Surrogate-model predictions

Formula & Method & Remark & Work of separation [J/m²] \\
\hline
BiInO$_{3}$(100) covered by Zr(0001) & ML-r2SCAN+rVV10 & this method failed a lab check: work of separation & 4.4 \\
VFeSb(110) covered by BiTi$_{8}$O$_{7}$(010) & ML-r2SCAN+rVV10 & this method failed a lab check: work of separation & 2.31 \\
Sc$_{3}$InN(100) covered by TiSi$_{2}$(010) (Cmcm) & ML-r2SCAN+rVV10 & - & 2.76 \\
BaBr$_{2}$(101) covered by CrB(111) & ML-r2SCAN+rVV10 & this method failed a lab check: work of separation & 0.5 \\
Pm-3m TbMg(100) on Fm-3m ZrN(100) & ML-r2SCAN+rVV10 & - & 2.08 \\
LiAlSi(100) covered by NbRu(110) & ML-r2SCAN+rVV10 & this method failed a lab check: work of separation & 3.56 \\
CaHBr(001) covered by Hf$_{2}$Te(001) & ML-r2SCAN+rVV10 & this method failed a lab check: work of separation & 0.37 \\
cubic GeTe(100) covered by BaMgF$_{4}$(010) & ML-r2SCAN+rVV10 & - & 0.33 \\
InSe(0001) (P6$_{3}$/mmc) covered by GaP(110) & ML-r2SCAN+rVV10 & - & 0.19 \\
Au(111) covered by ScPd$_{3}$(111) & ML-r2SCAN+rVV10 & - & 3.2 \\
Pt(001) bonded to Al-terminated Ti$_{3}$AlC$_{2}$(0001) & ML-r2SCAN+rVV10 & this method has passed no lab check, and failed one on pairs that react & 5.58 \\
VN(100) covered by Sn(100) & ML-r2SCAN+rVV10 & - & 0.98 \\
Im-3m K(110) on I-42d ZnSnAs2(110) & ML-r2SCAN+rVV10 & this method failed a lab check: work of separation & 1.25 \\
Pd$_{3}$S(001) covered by V$_{2}$GaC(0001) & ML-r2SCAN+rVV10 & - & 4.06 \\
HfSi(210) covered by Nb$_{5}$Si$_{3}$(100) & ML-r2SCAN+rVV10 & - & 3.77 \\
Pm-3n Mo₃Ga(110) on Fm-3m Rb₂PtCl₆(110) & ML-r2SCAN+rVV10 & this method failed a lab check: work of separation & 1.94 \\
Zr(0001) on O-ended PtCoO2(0001) (delafossite structure) & ML-r2SCAN+rVV10 & this method has passed no lab check, and failed one on pairs that react & 5.87 \\
C2/m Ni3Sn4(100) on Im-3m Ta(100) & ML-r2SCAN+rVV10 & - & 4.06 \\
YCu$_{5}$(11$\bar{2}$1) covered by FeRh(111) & ML-r2SCAN+rVV10 & - & 3.24 \\
Pm-3m MgPd(111) on P63/mmc Zr(0001) & ML-r2SCAN+rVV10 & - & 3.35 \\
Co$_{2}$MnGa(100) covered by HfH$_{2}$(101) & ML-r2SCAN+rVV10 & - & 3.61 \\
ScTaO$_{4}$(010) covered by AgTaF$_{6}$(001) & ML-r2SCAN+rVV10 & - & 1.01 \\
Pnma NiSi(011) on I4/m Ti4O5(101) & ML-r2SCAN+rVV10 & - & 3.23 \\
AgCoO$_{2}$(0001) covered by CuBSe$_{2}$(110) & ML-r2SCAN+rVV10 & - & 1.25 \\